1. Mn$_4$MoSi$_3$ (P4/mmm): ML-r2SCAN figure of merit ρ$_{0λ}$ 20.6 ×10⁻¹⁶ Ω m²
2. Sc$_4$MnMgTe$_8$ (R3m), 300 K: ML-r2SCAN median v$_g$ of heat-carrying phonons 1.73 km s⁻¹
3. Hf3Rh2CuGeAl2 (Amm2): ML-r2SCAN plasma frequency along the direction where it is highest 5.02 eV
4. SnAlAgTe$_4$ (I$\bar{4}$): ML-r2SCAN+rVV10 shifted to the HSE06 gap long-wavelength refractive-index anisotropy 0.0272
5. NiAl (110) coating on lithium niobate-structured LiNbO$_3$ (11$\bar{2}$0): ML-r2SCAN+rVV10 (remark: this method failed a lab check) Young's contact angle 117 deg
6. TaY$_3$Sr$_3$Si$_2$O$_{14}$ (P321): ML-r2SCAN highest polar LO phonon frequency 1008 cm-1
7. MoMgNa$_4$N$_4$ (I222): ML-r2SCAN maximum d$_{33}$ over all directions 4.0 pC/N
8. a-FeZrSiB (atomic ratio Fe:Zr:Si:B = 54:24:6:16): ML-r2SCAN (remark: a learned potential made the glass) average bond length 2.648 angstrom